Provenance: each value below was estimated by a machine-learned model emulating the named method, and none was calculated or measured. Some random noise has been added.

Checked the estimated r2SCAN dopant segregation energy (best interface site relative to the semiconductor interior, negative if the interface is preferred) for a single Pd interstitial at the boundary between Si(110) and a film of Pt2Si (remark: an idealized interface) and got -1.2 eV.
With estimated r2SCAN, the interfacial segregation energy (energy at the preferred interface site, taking the semiconductor interior as zero) for an interstitial Na atom at the interface of amorphous Al2Mg2O5 on Si(001) (remark: an idealized interface; a learned potential made the glass) is about -2.6 eV.
This section concerns a defect pair in germanium with Al on the Ge sublattice next to the Na_Ge substitutional defect, whose neutral-pair binding energy in estimated HSE06 is 0.76 eV.
We report the estimated HSE06 pair binding energy for the nearest-neighbour configuration of Co on the Hf sublattice and the S-on-O substitution in monoclinic HfO2 (remark: all defects neutral) as 2.5 eV.
The work of adhesion (energy per area to part the interface into relaxed surfaces, leaving the impurity where the energy is lower) that estimated r2SCAN assigns to Mo(110)/tetragonal zirconia-type ZrO2(001) with a sheet density of 5.5e14 B atoms per cm² between film and substrate (remark: not checked against measurements) is about 1.6 J/m2.
If estimated HSE06 is used for the 1NN complex of the Al interstitial with interstitial Hf in MoS2 (P63/mmc) (remark: all defects neutral), the resulting pair binding energy is about 0.15 eV.
Evaluating the relaxed work of adhesion for the Ta(110)/wurtzite-type AlN(11-20) stack with Si at 0.45 monolayer coverage between the layers (remark: not checked against measurements) with estimated r2SCAN gives 1.9 J/m2.
The predicted interstitial-to-cluster binding energy for the defect in Ge made by adding interstitial Zn to a dopant-vacancy complex of composition GaV (remark: all defects neutral), using estimated HSE06, is about 4.3 eV.
Applied to the Au(111)-on-α-MoB-type WB(112) interface carrying 11.3 atoms/nm² of H (remark: this method has passed no lab check, and failed one on pairs that react), estimated r2SCAN+rVV10 gives the interfacial work of separation as about 1.6 J/m2.
The estimated HSE06 result for the association energy (energy released on pairing, with all species neutral) of the nearest-neighbour pair of an extra Ru atom between lattice sites and an interstitial Li atom in quartz-type GeO2 is 1.22 eV.
Estimated HSE06 predicts the pair binding energy for a complex of the As vacancy and an extra Cr atom between lattice sites at nearest-neighbour separation in In0.5Ga0.5As, with In and Ga in alternate (001) planes (the real alloy is mostly random) (remark: all defects neutral) to be 1.67 eV.
Here the binding energy (neutral pair relative to its separate neutral parts, positive if bound) for a complex of an interstitial Cr atom and one Cr atom in place of a host Ge atom at nearest-neighbour separation in SiGe, ordered as zinc blende (the real alloy is random) is given by estimated HSE06 as about 2.89 eV.
Next is the defect in silicon made by adding an extra B atom between lattice sites to a vacant site bordered by two Mg in substitutional positions, where estimated HSE06 puts the sequential binding energy (energy with which the preformed neutral cluster holds one further neutral interstitial) at 3.9 eV.
